# Predictions of a model fitted to DFT for possibly hypothetical materials

Crystal & Symmetry & Functional & ρ(300 K) [μΩ·cm] \\
\hline
hexagonal WRe₇ & #187 & ML-r2SCAN & 15.0 \\
cubic CuSb₃ & #204 & ML-PBEsol with spin–orbit coupling & 30.5 \\
rhombohedral KPd₃AuS₂ & #160 & ML-r2SCAN & 59 \\
tetragonal Mo₃Si₄ & #139 & ML-PBEsol & 24.8 \\
CaTiNi2 & P6/mmm & ML-r2SCAN & 23.3 \\
cubic Ho₃Rh₆Zn₂ & #229 & ML-r2SCAN & 50 \\
hexagonal Nb₃BiO₃ & #176 & ML-r2SCAN & 92 \\
Pd3Sn2S2 & R-3m & ML-r2SCAN & 57 \\
rhombohedral Zr₇Cu & #166 & ML-r2SCAN & 82 \\
orthorhombic Ca₃P₂As₂ & #71 & ML-r2SCAN & 55 \\
hexagonal YPt₂Al & #194 & ML-PBEsol with spin–orbit coupling & 22.1 \\
cubic Li₂PtIn & #216 & ML-PBEsol with spin–orbit coupling & 9.4 \\
cubic NbOs & #221 & ML-PBEsol with spin–orbit coupling & 33.3 \\
hexagonal Pt₂Mn₃ & #194 & ML-PBEsol with spin–orbit coupling & 43.0 \\
cubic PdNi₂ & #227 & ML-PBEsol & 3.34 \\
hexagonal Y₂MoFe₃ & #194 & ML-PBEsol with spin–orbit coupling & 94 \\
rhombohedral Au₄InGa₂ & #166 & ML-r2SCAN & 16.3 \\
orthorhombic Sm₃Ni₄Sn₂Ge₂ & #71 & ML-r2SCAN & 50 \\
cubic PdNb₃ & #204 & ML-r2SCAN & 84 \\
tetragonal ErMo₂Al₄ & #139 & ML-r2SCAN & 26.3 \\
hexagonal Y₃AuAl₃Sn₂ & #189 & ML-r2SCAN & 45.6 \\
orthorhombic LiEr₄Ge₄ & #62 & ML-r2SCAN & 96 \\
rhombohedral La₅Ru₄As₂P₂O₆ & #148 & ML-r2SCAN & 59 \\
trigonal Y₆Ga₆CuAg₄Au₆ & #164 & ML-PBEsol & 43.1 \\
hexagonal HfTiNbC₂ & #173 & ML-r2SCAN & 26.9 \\
Ca7Ga3N2 & Cmmm & ML-PBEsol & 56 \\
tetragonal Y₄Bi₂N & #139 & ML-r2SCAN & 91 \\
orthorhombic Sr₂AgZn₇ & #38 & ML-PBEsol with spin–orbit coupling & 32.0 \\
cubic Rh₂CrGa & #225 & ML-PBEsol & 102 \\
HfSc3Te4W2S2 & P31m & ML-PBEsol with spin–orbit coupling & 87 \\
NiZnGa & P42/mmc & ML-r2SCAN & 8.0 \\
tetragonal ordered Sc₃Te₁.₅Se₂S₀.₅ & #111 & ML-r2SCAN & 55 \\